CaIr3O6 (calcium iridium oxide) (space group Cmmm, no. 65) | ML-r²SCAN, quasi-harmonic to first order | direction-averaged linear expansion coefficient α_L(300 K) computed with the r2SCAN functional: 5.6 10⁻⁶/K
largely disordered BaTa on amorphous SiO2 | ML-r²SCAN (remark: a learned potential made the glass) | unrelaxed work of adhesion: 2.96 J/m2
In0.6875Al0.25Ga0.0625As/In0.75Al0.25As0.125P0.875 heterojunction, (001) orientation, at the in-plane lattice constant of InP | ML-HSE06 with spin–orbit coupling (remark: this method failed a lab check) | valence-band edge of In0.6875Al0.25Ga0.0625As above that of In0.75Al0.25As0.125P0.875: 0.37 eV
SrMgB8O14 (space group I-42d) | ML-r²SCAN+rVV10 (remark: without LO-TO splitting) | maximum zone-center phonon frequency (no LO-TO splitting): 1391 cm-1
K2HfF6 (potassium hafnium fluoride) (space group C2/c, no. 15) | ML-r²SCAN | ε_inf: 2.22
Sc-Pd-Ag-In compound Sc3Pd2AgIn3 (space group P-62m, no. 189) | ML-r²SCAN | formation energy per atom: -0.67 eV per atom
β-Al0.25In0.25Ga1.5O3/β-Ga1.5In0.5O3 heterojunction, (010) orientation, at the in-plane lattice constant of β-Ga2O3 | an ML model of a dielectric-dependent hybrid with spin–orbit coupling (remark: this method failed a lab check) | conduction-band edge of β-In0.5Ga1.5O3 above that of β-Al0.25In0.25Ga1.5O3: -0.49 eV
In0.5Ga0.5P0.875Sb0.125/Zn0.125Cd0.875S0.25Se0.75 heterojunction, (110) orientation, at the in-plane lattice constant of Zn0.25Mg0.75Se | ML-HSE06 with spin–orbit coupling (remark: this method failed a lab check) | conduction-band edge of Zn0.125Cd0.875S0.25Se0.75 above that of In0.5Ga0.5P0.875Sb0.125: -0.26 eV
TiSi (titanium silicide) (space group Cmcm, no. 63), Si_i diffusion, path: the easiest | ML-r²SCAN on a learned potential's paths | migration barrier E_m: 0.86 eV
SrSnO3/BaZrO3 heterojunction, (001) orientation, at the in-plane lattice constant of SrTiO3 | an ML model of a dielectric-dependent hybrid with spin–orbit coupling (remark: this method failed a lab check) | valence-band edge of SrSnO3 above that of BaZrO3: -0.42 eV
Zr-Ni-Ir compound Zr5Ni2Ir (space group I4/mcm, no. 140) | ML-r²SCAN | estimated band gap E_g: 0.00 eV
B2O10Sr3TiV2 (space group P-1, no. 2), (1-10) slab, from the bulk band edges | ML-r²SCAN | valence band maximum below the vacuum level: 3.02 eV
Ta2NbP (space group P4/nmm) | ML-r²SCAN | K_0: 208 GPa
Pt-Zn-Ga compound Pt5Zn4Ga (space group Cmmm, no. 65), (511) slab | ML-r²SCAN+rVV10 | γ_surf: 1.72 J/m2
K3Mn6O39P12Sr (space group Cm, no. 8) | ML-r²SCAN+U (remark: without LO-TO splitting) | maximum zone-center phonon frequency (no LO-TO splitting): 1283 cm-1
Al0.625In0.375As/In0.4375Al0.5625As0.875P0.125 heterojunction, (110) orientation, at the in-plane lattice constant of InP | ML-HSE06 with spin–orbit coupling (remark: this method failed a lab check) | conduction-band edge of In0.4375Al0.5625As0.875P0.125 above that of In0.375Al0.625As: -0.04 eV
Ba3Nb2O8(0001) [R-3m]/CeO2(111) [Fm-3m] | ML-r²SCAN+rVV10 with HSE06 band edges | valence-band edge of Ba3Nb2O8 above that of CeO2: 0.04 eV
CuAu(101)/orthorhombic perovskite-structured LaInO3(100) interface | ML-r²SCAN+rVV10 (remark: this method failed a lab check) | work of separation: 1.22 J/m2
BaCuAsS3 (space group Pbam) | ML-r²SCAN | m_e*: 0.75 mₑ
Hf-Co compound Hf9Co2 (space group C2/m, no. 12) | ML-r²SCAN | shear modulus of elasticity: 51 GPa
Li3Ag2F4 (space group R-3m) | ML-r²SCAN, quasi-harmonic to first order | direction-averaged linear expansion coefficient α_L(300 K) computed with the r2SCAN functional: 31.9 10⁻⁶/K
Mn-Ni-Ga compound Mn3NiGa4 (space group Pmmm, no. 47) | ML-r²SCAN | Drude plasma energy ħΩ_p: 3.49 eV
ordered Cs0.5K0.5Sc3In3NO2F20 (space group P-1, no. 2) | ML-r²SCAN | estimated band gap E_g: 3.93 eV
CaN2Si (space group C2/c, no. 15), (101) slab | ML-r²SCAN | r²SCAN ΔE_ads(O): 0.22 eV